Machine-learning estimates, not calculations

o-hafnium oxide in No. 29, N_O-N_O associate; surrogate HSE06; binding energy (positive if they attract) (Fermi level at the host's own trapped hole's level) -3.23 eV
3C-SiC in F-43m, C on Si's site next to vanadium (V, which isn't a vacancy) on Si's site; ML-estimated HSE06; binding energy (positive if they attract) (C_Si(0) + vanadium_Si(-1) → C_Si–vanadium_Si(-1)) 0.09 eV
θ-alumina, W_Al-Y_Al associate; surrogate HSE06; binding energy (positive if they attract) (W_Al(+3) + Y_Al(0) → W_Al–Y_Al(+3)) 0.07 eV
rhombohedral lanthanum aluminate, Ta_La-V_Al associate; estimated HSE06; binding energy (positive if they attract) (Ta_La(+2) + v_Al(-3) → Ta_La–v_Al(-1)) 1.4 eV
zinc-blende gallium arsenide in No. 216, Sn substitutional on Ga complexed with vanadium at an interstitial site; ML-HSE06; binding energy (positive if they attract) (Sn_Ga(+1) + vanadium_i(+1) → Sn_Ga–vanadium_i(+2)) -0.24 eV
diamond cubic Si in Fd-3m, Ge on Si's site next to interstitial vanadium (V, which isn't a vacancy); surrogate HSE06; binding energy (positive if they attract) (Fermi level at the valence band's top) 0.01 eV
ordered Hf₀.₅Zr₀.₅O₂ in No. 7, La_Zr-Mg_Zr associate, ordered alloy phase; estimated HSE06; binding energy (positive if they attract) (La_Zr(0) + Mg_Zr(+1) → La_Zr–Mg_Zr(+1)) 1.11 eV
wurtzite AlN in P63mc, interstitial Co next to interstitial H; surrogate HSE06; binding energy (positive if they attract) (Co_i(0) + H_i(-1) → Co_i–H_i(-1)) 0.46 eV